Estimates from a network trained on simulations for real and hypothetical materials:

Crystal, Symmetry, Case, Theory, Remark, Result
Sr2Ni2Al, Immm, -, ML-r²SCAN, -, bulk modulus 50.4 GPa
single-layer MoSSe (S side down) supported on Ti(10-11), -, -, ML-r2SCAN+rVV10, -, unrelaxed work of separation 4.20 J/m²
Ni(111)–MoSi2(001) interface, -, -, ML-r2SCAN+rVV10, this method failed a lab check, work of separation 4.46 J/m²
Fe3YB12As3C, No. 123, -, ML-r²SCAN, -, predicted band gap 0.00 eV
Pt3Pb/β-Ga2O3(100) Schottky junction, -, -, ML-r²SCAN, -, interface energy 1.20 J/m²
Fe2Mn2Ta2BaO13, No. 12, -, ML-r²SCAN, -, electronic permittivity 5.75
Sc4La12Se3O21, No. 8, -, ML-r2SCAN+rVV10, -, energy of formation -3.63 eV per atom
ScZnKS3, No. 63, -, "ML-r2SCAN+rVV10, without spin-orbit coupling, over all directions", -, mean electron mass 1.10 electron masses
a-GeBSiOx (Ge:B:Si = 50:30:20), -, -, ML-r2SCAN+rVV10, a learned potential made the glass, Young's modulus 41.6 GPa
Ni6CeB2Te2ClO16, No. 2, -, ML-r2SCAN+U, -, mean electron mass 3.3 electron masses
Ca4CuNiCl2O4, P-4, -, ML-r²SCAN, without LO-TO splitting, top optical phonon 577 cm⁻¹
KGaTe2, Pna21, -, ML-r²SCAN, without LO-TO splitting, top optical phonon 223 cm⁻¹
Cu2MgSO5, C2/m, -, ML-r2SCAN+U, -, predicted band gap 1.98 eV
β-Ga0.75Al1.25O3/β-Al1.25In0.25Ga0.5O3 grown on β-Al0.25Ga1.75O3(010), -, -, an ML model of a dielectric-dependent hybrid + spin-orbit coupling, this method failed a lab check, hole barrier from the first layer into the second 0.08 eV
TaMg2LaN4, No. 31, Sr-on-La substitution (SrLa), ML-DD-RSH-CAM, further charges may be stable, transition level above valence band (+1/0) 0.32 eV
PdNi4Co8Fe2Mn9, No. 123, -, ML-r²SCAN, without LO-TO splitting, top optical phonon 299 cm⁻¹